Crystal & Method & Remark & Young's modulus [GPa] \\
\hline
Pt–Ti–B glass (68 at.% Pt, 19 at.% Ti and 13 at.% B) & ML-r²SCAN & a learned potential made the glass; the modulus is about 15% above a fully relaxed glass's & 128 \\
amorphous Ge38Te42Se20 & ML-r²SCAN+rVV10 & a learned potential made the glass & 22.4 \\
Nb$_{0.45}$Ti$_{0.32}$Ge$_{0.23}$O$_{x}$ glass & ML-r²SCAN+rVV10 & a learned potential made the glass & 76 \\
amorphous Ge40Ga34Zn26 oxide & ML-r²SCAN+rVV10 & a learned potential made the glass & 84 \\
B$_{0.45}$Mg$_{0.4}$P$_{0.15}$O$_{x}$ glass & ML-r²SCAN+rVV10 & a learned potential made the glass & 71 \\
B$_{0.47}$Ti$_{0.4}$Mg$_{0.13}$O$_{x}$ glass & ML-r²SCAN+rVV10 & a learned potential made the glass & 81 \\
tungsten boron oxynitride glass (W$_{0.77}$B$_{0.23}$O$_{0.09}$N$_{1.71}$) & ML-r²SCAN+rVV10 & a learned potential made the glass & 145 \\
Hf$_{0.65}$La$_{0.19}$Si$_{0.16}$O$_{x}$ glass & ML-r²SCAN+rVV10 & a learned potential made the glass & 116 \\
amorphous Sb34Al26In31S9 & ML-r²SCAN+rVV10 & a learned potential made the glass & 48.7 \\
amorphous Si85Ga10Al5 oxide & ML-r²SCAN+rVV10 & a learned potential made the glass & 67 \\
Y–Te glass (16 at.% Y and 84 at.% Te) & ML-r²SCAN+rVV10 & a learned potential made the glass & 22.9 \\
tellurium zirconium oxide glass (Zr/(Te+Zr) = 0.12) & ML-r²SCAN+rVV10 & a learned potential made the glass & 48.4 \\
Al$_{0.66}$Hf$_{0.19}$Ti$_{0.15}$O$_{x}$ glass & ML-r²SCAN+rVV10 & a learned potential made the glass & 154 \\
amorphous B55Al26Si19 oxide & ML-r²SCAN+rVV10 & a learned potential made the glass & 48.8 \\
amorphous Si67N33 at 2.467 g/cm³ & ML-r²SCAN+rVV10 & a learned potential made the glass & 152 \\
TiSiO$_{x}$ glass (Ti:Si = 64:36) & ML-r²SCAN+rVV10 & a learned potential made the glass & 85 \\
Ta$_{0.5}$Pb$_{0.5}$O$_{x}$ glass & ML-r²SCAN+rVV10 & a learned potential made the glass & 46.7 \\
amorphous La90Si10 oxynitride with 42% N & ML-r²SCAN+rVV10 & a learned potential made the glass & 73 \\
AlSiO$_{x}$ glass (Al:Si = 76:24) & ML-r²SCAN+rVV10 & a learned potential made the glass & 131 \\
Sr–In–N–H glass (41 at.% Sr, 40 at.% In, 8 at.% N and 11 at.% H, mass density 2.162 g cm⁻³) & ML-r²SCAN+rVV10 & a learned potential made the glass & 41.2 \\
Pb–W–B glass (52 at.% Pb, 18 at.% W and 30 at.% B) & ML-r²SCAN & a learned potential made the glass; the modulus is about 15% above a fully relaxed glass's & 45.4 \\
Zr–Mo–B glass (53 at.% Zr, 8 at.% Mo and 39 at.% B) & ML-r²SCAN & a learned potential made the glass; the modulus is about 15% above a fully relaxed glass's & 144 \\
amorphous Fe53P20B17Hf10 & ML-r²SCAN & a learned potential made the glass; the modulus is about 15% above a fully relaxed glass's & 162 \\
Hf$_{0.52}$La$_{0.26}$Al$_{0.22}$O$_{x}$ glass & ML-r²SCAN+rVV10 & a learned potential made the glass & 121 \\
Sn–As–Te glass (9 at.% Sn, 32 at.% As and 59 at.% Te) & ML-r²SCAN+rVV10 & a learned potential made the glass & 20.9 \\
silicon yttrium oxynitride glass (Si$_{0.71}$Y$_{0.29}$O$_{0.742}$N$_{0.742}$) & ML-r²SCAN+rVV10 & a learned potential made the glass & 138 \\
zinc indium tin oxide glass (Zn$_{0.39}$In$_{0.38}$Sn$_{0.23}$O$_{1.42}$) & ML-r²SCAN+rVV10 & a learned potential made the glass & 108 \\
gallium tin indium oxide glass (Ga$_{0.38}$Sn$_{0.31}$In$_{0.31}$O$_{1.655}$) & ML-r²SCAN+rVV10 & a learned potential made the glass & 119 \\
silicon zirconium oxynitride glass (Si$_{0.94}$Zr$_{0.06}$O$_{0.364}$N$_{1.091}$) & ML-r²SCAN+rVV10 & a learned potential made the glass & 208 \\
amorphous Al50C50 oxynitride with 38% N & ML-r²SCAN+rVV10 & a learned potential made the glass & 134 \\
amorphous S58Ta42 oxide & ML-r²SCAN+rVV10 & a learned potential made the glass & 61 \\
amorphous Si54Al22B17Zr7 oxide & ML-r²SCAN+rVV10 & a learned potential made the glass & 65 \\